Source of all values: a machine-learned model estimating the named method's output, not calculations or measurements. Some random noise has been added.

For the interstitial detachment energy (cost of moving the added interstitial far from the cluster, all species neutral) of oxygen at an interstitial site added to a vacancy with three Mg on neighbouring lattice sites in diamond-cubic Ge (Fd-3m), ML-predicted HSE06 yields 4.28 eV.
The ML-predicted r2SCAN+rVV10 result for the work of separation (relaxed, with the impurity staying on whichever surface gives the lower energy) of gold(001) on vanadium nitride (110) (rock salt structure) with 14.1 atoms of boron per square nanometre where the two meet (remark: this method has passed no lab check, and failed one on pairs that react) is 2.83 J/m2.
For the binding energy (positive if they attract) (between neutral defects) of the complex formed by a Hf-on-Ge substitution and a Mn interstitial defect in zinc-blende Si₀.₅Ge₀.₅ (F-43m, compositionally ordered alloy), ML-predicted HSE06 yields about 1.65 eV.
Property: interface segregation energy; system: the calcium monosilicide (CrB type)/SiGe(001) interface with an interstitial sulfur atom (remark: an idealized interface); ML-predicted r²SCAN value: about -4.2 eV.
The pairing energy for neutral pair from neutral constituents (isolated defects minus complex) obtained with ML-predicted HSE06 for the (Sb$_{\mathrm{O}}$–Cu$_{\mathrm{i}}$) defect complex in quartz (SiO$_{2}$) (P3$_{2}$21, No. 154) is 3.34 eV.
At the ML-predicted HSE06 level, the interstitial binding energy (relative to the existing neutral cluster and a distant neutral interstitial, positive if bound) for the complex formed when a single chlorine interstitial joins a vacancy decorated with one Se on adjacent substitutional sites in diamond cubic Si (Fd-3m) is about 3.9 eV.
In ML-predicted r2SCAN+rVV10, the relaxed work of separation (impurity left on the energetically preferred surface) associated with a layer of palladium(001) on a substrate of vanadium monoboride (101) (CrB structure) with an amount of hydrogen equivalent to 1/3 ML sandwiched between them (remark: this method has passed no lab check, and failed one on pairs that react) is 3.9 J/m2.
Based on ML-predicted HSE06, the association energy (neutral pair from neutral constituents, energy cost of separating the pair) for the Cd–Pd complex (Cd(B)–Pdᵢ) in BN (No. 216) is estimated at about 4.9 eV.
Density functional theory with ML-predicted r²SCAN puts the interface segregation energy (referenced to the dopant inside the semiconductor, negative if the best interface site attracts it) for the TaSn2 (relaxed from COD 1527604)/silicon(001) interface with the carbon interstitial (remark: an idealized interface) at -2.8 eV.
The ML-predicted r2SCAN+rVV10 prediction for the work of separation (relaxed separated slabs minus the joined interface, per unit area, with the impurity on its preferred side) of the nickel monoaluminide (110)/magnesium fluoride (110) (rutile structure) junction incorporating chromium at 0.64 monolayer coverage (remark: this method failed a lab check: a work of adhesion's change between two substrates) is 0.8 J/m2.
At the ML-predicted HSE06 level, the binding energy (neutral pair from neutral constituents, energy cost of separating the pair) for a pair made of an antimony dopant on a tellurium site and a selenium dopant on a tellurium site (Sb_Te–Se_Te) in cubic CdTe is 0.34 eV.
Method: ML-predicted r²SCAN; property: interface segregation energy; structure: titanium monosilicide (FeB type) on germanium(111) with one oxygen atom in an interstitial position at the interface (remark: an idealized interface); value: -1.0 eV.
Turning to the Zn_Si substitutional defect at the silicon(111) face beneath a layer of erbium bismuthide (remark: an idealized interface), the ML-predicted r²SCAN segregation energy per dopant atom amounts to -1.7 eV.
Next is a single titanium interstitial at the interface between Pd5B2 and germanium(111) (remark: an idealized interface), where ML-predicted r²SCAN puts the best-site segregation energy at about -1.71 eV.
Density functional theory with ML-predicted HSE06 puts the total complex binding energy (summed formation energies of the neutral constituents minus that of the neutral cluster) for the vacancy-dopant cluster Al2AsV in Ge at about 2.6 eV.
